Surrogate-model predictions

| crystal | space group | system | functional | remark | result |
|---|---|---|---|---|---|
| c-indium(III) oxide | - | Ag_In–Mo_In center | surrogate HSE06 | - | Eb (Ag_In²⁻ + Mo_In²⁺ → (Ag_In–Mo_In)⁰, > 0 is attractive) 1.77 eV |
| diamond cubic silicon | #227 | Hᵢ–Mnᵢ center | ML-HSE06 | - | Eb (Hᵢ⁻ + Mnᵢ⁺ → (Hᵢ–Mnᵢ)⁰, > 0 is attractive) 1.9 eV |
| BN | F-43m | Hf on B's site next to Sn on B's site | ML-estimated HSE06 | - | Eb (neutral pair from neutral constituents, > 0 is attractive) 1.66 eV |
| 2H-MoS2 | P63/mmc | Ga on S's site next to interstitial Li | ML-predicted HSE06 | - | Eb (Ga_S⁰ + Liᵢ⁺ → (Ga_S–Liᵢ)⁺, > 0 is attractive) 0.18 eV |
| beta-gallium(III) oxide | #12 | Fe_Ga–Ti_Ga center | ML-HSE06 | - | Eb (neutral pair from neutral constituents, > 0 is attractive) 0.29 eV |
| rutile tin dioxide | #136 | interstitial Si (Siᵢ) diffusion, q = +2 | estimated r2SCAN | - | migration barrier 1.04 eV |
| cubic yttria | #206 | C_O–F_O center | ML-HSE06 | shallow levels aren't counted | (5+/3+) charge transition level above the VBM 2.43 eV |
| rhombohedral LAO | #167 | N_O–Re_La center | ML-predicted HSE06 | - | Eb (N_O⁻ + Re_La⁰ → (N_O–Re_La)⁻, > 0 is attractive) 0.66 eV |
| HfZrO4 | Pc | C on Zr's site next to W on Hf's site, an ordered alloy | ML-predicted HSE06 | shallow levels aren't counted | (5+/4+) charge transition level above the VBM 0.19 eV |
| α-quartz germania | #152 | C_Ge–Lu_Ge center | ML-estimated HSE06 | - | Eb (neutral pair from neutral constituents, > 0 is attractive) 1.32 eV |
| germanium-I | - | F_Ge–Coᵢ center | ML-HSE06 | shallow levels aren't counted | (2+/+) charge transition level above the VBM 0.11 eV |
| tetragonal zirconium silicate | #141 | Crᵢ–Nᵢ center | ML-predicted HSE06 | shallow levels aren't counted | (5+/3+) charge transition level above the VBM 0.89 eV |